Crystal	Symmetry	Functional	Remark	Result
non-crystalline Al0.66Ba0.34O1.33	-	ML-r2SCAN with HSE06's shift	a learned potential made the glass; this method failed a lab check	estimated Tauc gap 5.27 eV
IrHf gate electrode on a-HfSiO4	-	ML-r²SCAN	a learned potential made the glass	unrelaxed work of separation 2.50 J/m²
interface of Al0.25Ga0.75As with In0.875Al0.125As, coherently strained to (001)-oriented InP	-	ML-HSE06+SOC	this method failed a lab check	hole barrier from the first layer into the second -0.01 eV
largely disordered Tl gate electrode on a-Al2O3	-	ML-r²SCAN	a learned potential made the glass	unrelaxed work of separation 0.32 J/m²
Ca2FrNb3O10	P4/mmm, tetragonal	ML-r²SCAN	-	estimated band gap 2.03 eV
B2Hf10N18Si2Zr5	P-43m, cubic	ML-r²SCAN	-	shear modulus 149 GPa
interface of In0.3125Al0.3125Ga0.375Sb with GaAs0.4375Sb0.5625, coherently strained to (001)-oriented Si0.25Ge0.75	-	ML-HSE06+SOC	this method failed a lab check	electron barrier from the first layer into the second 0.16 eV
CaNi3	Pm-3m, cubic	ML-r²SCAN	-	bulk modulus 106 GPa
tetragonal HfSiS(001)/monoclinic CaTiSiO5(100)	-	ML-r2SCAN+rVV10	this method failed a lab check	work of separation 0.45 J/m²
Tl(0001) on BaF2(111) (fluorite structure)	-	ML-r2SCAN+rVV10	this method failed a lab check	work of separation 0.31 J/m²
Li2PbF6	P-31m	ML-r²SCAN	-	mean electron mass 0.91 m_e
BMg8O32V15	P1, triclinic	ML-r2SCAN+U	-	energy of formation -2.68 eV/atom